However they are worded, all statements below give machine-learned estimates of the named method's results, not calculations or measurements. Some random noise has been added.

According to estimated r2SCAN+rVV10, the relaxed work of separation for Ru(0001) on rhombohedral perovskite-type LaAlO3(10-14) with Al impurities at 6.6e14 cm⁻² between them (remark: this method failed a lab check: a work of adhesion's change between two substrates) equals about 1.95 J/m².
The estimated r2SCAN number for the work of separation (relaxed separated slabs minus the joined interface, per unit area, with the impurity on its preferred side) of the Ag(111)/Nb2O5(111) (B-type pentoxide structure) interface with F at 0.57 monolayer coverage (remark: not checked against measurements) is about 0.7 J/m2.
Q: What is the estimated r2SCAN interfacial segregation energy for the Hf interstitial at the interface between BeAu and Si(111) (remark: an idealized interface)? A: about -1.77 eV.
In this work, the relaxed work of separation for a layer of Ni(111) on a substrate of Al2O3(100) (β-gallia structure) with 1.2e15 H atoms per square centimetre sandwiched between them (remark: not checked against measurements) at the estimated r2SCAN level is 0.1 J/m2.
For a system consisting of the N_Ge substitutional defect at the Ge(001) face beneath a layer of Al (fcc) (remark: an idealized interface), the estimated r2SCAN interfacial segregation energy is -3.29 eV.
System: an interstitial O atom in the first coordination shell of Ni on the B sublattice in zinc-blende BAs; functional: estimated HSE06; neutral binding energy (referenced to the two isolated neutral defects, positive if pairing is favoured): 0.5 eV.
Our estimated HSE06 estimate of the complex binding energy (sum of the two neutral formation energies minus that of the neutral pair) for As on the S sublattice immediately neighbouring the O_S substitutional defect in ZnS (F-43m) is about 0.78 eV.
For substitutional C on the O site adjacent to P on the Hf sublattice in polar orthorhombic HfO2 (remark: all defects neutral), estimated HSE06 gives the pairwise binding energy as about 4.8 eV.
In the estimated HSE06 description of substitutional N on the C site paired with an interstitial Cr atom at nearest-neighbour distance in 4H-SiC, the neutral complex binding energy is 1.63 eV.
At the estimated HSE06 level, the attachment energy (one extra neutral interstitial joining a neutral cluster, positive if bound) for silicon containing vanadium at an interstitial site attached to a cluster of four P substituted next to a vacancy is 2.4 eV.
The estimated HSE06 result for the total binding energy (neutral cluster relative to all its separate neutral parts, positive if bound) of a dopant-vacancy complex of composition SnSeV in silicon is 3.80 eV.
With estimated HSE06, the defect binding energy (pair and separate parts all uncharged, positive means bound) for the nearest-neighbour configuration of the Al interstitial and Cu at an interstitial site in HfO2 (Pca21) is -0.2 eV.
System: Cr(110) deposited over C at 4.5 atoms per nm² on rock salt-type KCl(110) (remark: not checked against measurements); functional: estimated r2SCAN; separation energy per unit area (after relaxation, impurity kept on the side that minimizes the energy): 0.2 J/m2.
Density functional theory with estimated HSE06 puts the pair binding energy for Cd on a host lattice site adjacent to Mg occupying one Si site in silicon (remark: all defects neutral) at 1.1 eV.
Question: For a substitutional Cr atom paired with a substitutional Fe atom at nearest-neighbour distance in Ge (Fd-3m), what is the neutral-state binding energy in estimated HSE06? Answer: about 1.8 eV.
As for the 1NN complex of Sc substituting for Si with substitutional Te on the Si site in Si (Fd-3m), the defect binding energy (pair and separate parts all uncharged, positive means bound) with estimated HSE06 comes out at about 2.3 eV.
Note that the estimated r2SCAN segregation energy (best interface site versus semiconductor bulk, negative values favour pile-up) for N occupying one Si site at the interface of Si(001) with an overlayer of Er (remark: an idealized interface) is about -3.23 eV.
